Surrogate-model predictions

1. polar orthorhombic HfO2, Sc on the Hf sublattice and Fe occupying one Hf site side by side: ML-predicted HSE06 pair binding energy at total charge +2 0.18 eV